Estimated by a model fitted to DFT

ML-predicted HSE06 gives Sc on Al's site next to Sr on Al's site in θ-Al2O3 (space group C2/m) an E_b for (Sc(Al)-Sr(Al))⁻¹ formed from Sc(Al)⁰ + Sr(Al)⁻¹ (positive if bound) of 0.07 eV. ML-HSE06 predicts that a complex of an I-on-O substitution and a Na-on-Si substitution in disilicon dinitride oxide (space group Cmc2_1) has an E_b for (I(O)-Na(Si))⁻² formed from I(O)⁺¹ + Na(Si)⁻³ (positive if bound) of 3.38 eV. ML-predicted HSE06 predicts that a complex of an Al-on-Mg substitution and a N interstitial defect in rocksalt magnesium oxide has an E_b for (Al(Mg)-N(i))⁺² formed from Al(Mg)⁺¹ + N(i)⁺¹ (positive if bound) of -0.19 eV. ML-HSE06 gives a complex of a F-on-Se substitution and a P-on-Zn substitution in zincblende zinc selenide (space group F-43m) an E_b for E_F at the CBM (positive if bound) of 1.22 eV. ML-predicted HSE06 predicts that a complex of a C-on-Ga substitution and a vanadium interstitial defect in monoclinic gallium oxide has an E_b for (C(Ga)-vanadium(i))⁺¹ formed from C(Ga)⁺¹ + vanadium(i)⁰ (positive if bound) of 1.69 eV. ML-predicted HSE06 gives a complex of a Fe-on-Zn substitution and a Li-on-Zn substitution in zincite (zinc oxide) an E_b for (Fe(Zn)-Li(Zn))⁺¹ formed from Fe(Zn)⁺¹ + Li(Zn)⁰ (positive if bound) of 0.9 eV. surrogate HSE06 gives Al on Zr's site next to a vacancy of Zr in HfZrO4 (space group Pc) (an ordered alloy) an E_b for (Al(Zr)-V(Zr))⁻³ formed from Al(Zr)⁻¹ + V(Zr)⁻² (positive if bound) of 0.64 eV. ML-estimated HSE06 gives a complex of a Mg-on-In substitution and a S-on-O substitution in IGZO (space group P2/m) (long-range-ordered alloy) an E_b for (Mg(In)-S(O))⁺⁴ formed from Mg(In)⁰ + S(O)⁺⁴ (positive if bound) of 1.81 eV. surrogate HSE06 predicts that a complex of a Ba-on-Zr substitution and an Y-on-Zr substitution in monoclinic zirconia has an E_b for (Ba(Zr)-Y(Zr))⁺² formed from Ba(Zr)⁺² + Y(Zr)⁰ (positive if bound) of 0.42 eV. ML-HSE06 predicts that a vacancy of Hf next to interstitial N in monoclinic HfO2 (space group P21/c) has an E_b for E_F at midgap (positive if bound) of 3.29 eV. ML-predicted HSE06 gives a complex of an Ag substitutional and a monovacancy in diamond cubic silicon an E_b for (Ag(Si)-V(Si))⁰ formed from Ag(Si)⁰ + V(Si)⁰ (positive if bound) of 3.02 eV. estimated HSE06 predicts that Ta on Sr's site next to interstitial Cl in tetragonal SrTiO3 (space group I4/mcm) has an E_b for (Ta(Sr)-Cl(i))⁺³ formed from Ta(Sr)⁺³ + Cl(i)⁰ (positive if bound) of 0.27 eV. ML-predicted HSE06 gives Cu on Ga's site next to interstitial Co in wurtzite GaN (space group P63mc) an E_b for (Cu(Ga)-Co(i))⁺² formed from Cu(Ga)⁰ + Co(i)⁺² (positive if bound) of 1.85 eV. surrogate HSE06 predicts that C on N's site next to Sb on Si's site in β-Si3N4 (space group P63/m) has an E_b for (C(N)-Sb(Si))⁺¹ formed from C(N)⁰ + Sb(Si)⁺¹ (positive if bound) of 0.36 eV. ML-predicted HSE06 predicts that a complex of a Se-on-O substitution and a F interstitial defect in rhombohedral perovskite lanthanum aluminate has an E_b for (Se(O)-F(i))⁺¹ formed from Se(O)⁺² + F(i)⁻¹ (positive if bound) of 1.42 eV. ML-estimated HSE06 gives Ga on Mo's site next to Zr on Mo's site in 2H-MoS2 (space group P63/mmc) an E_b for (Ga(Mo)-Zr(Mo))⁻³ formed from Ga(Mo)⁻¹ + Zr(Mo)⁻² (positive if bound) of -0.65 eV. ML-predicted HSE06 predicts that a complex of a Ti-on-Ga substitution and an Y-on-In substitution in CuAu-I ordered In0.5Ga0.5As (space group P-4m2) (long-range-ordered alloy) has an E_b for E_F at midgap (positive if bound) of 0.01 eV. estimated HSE06 predicts that a complex of a Be substitutional and a Fe interstitial defect in diamond-cubic germanium has an E_b for E_F at midgap (positive if bound) of 0.89 eV. ML-estimated HSE06 predicts that a complex of a Si-on-N substitution and a Fe interstitial defect in zincblende boron nitride has an E_b for (Si(N)-Fe(i))⁺² formed from Si(N)⁺¹ + Fe(i)⁺¹ (positive if bound) of 1.52 eV. ML-estimated HSE06 predicts that a complex of an In-on-Si substitution and a Se-on-Si substitution in 3C-silicon carbide (space group F-43m) has an E_b for (In(Si)-Se(Si))⁰ formed from In(Si)⁻¹ + Se(Si)⁺¹ (positive if bound) of 0.58 eV. ML-estimated HSE06 gives In on Al's site next to interstitial Co in wurtzite AlN (space group P63mc) an E_b for (In(Al)-Co(i))⁰ formed from In(Al)⁰ + Co(i)⁰ (positive if bound) of 0.24 eV. surrogate HSE06 predicts that a complex of a C-on-P substitution and a F-on-P substitution in ZB indium phosphide has an E_b for (C(P)-F(P))⁰ formed from C(P)⁻¹ + F(P)⁺¹ (positive if bound) of 0.43 eV. estimated HSE06 gives a complex of a P-on-O substitution and a Cu interstitial defect in hexagonal germanium dioxide an E_b for (P(O)-Cu(i))⁺⁴ formed from P(O)⁺³ + Cu(i)⁺¹ (positive if bound) of -1.02 eV. surrogate HSE06 gives a complex of a F interstitial defect and a N interstitial defect in zincblende gallium arsenide an E_b for (F(i)-N(i))⁻¹ formed from F(i)⁻¹ + N(i)⁰ (positive if bound) of 0.5 eV.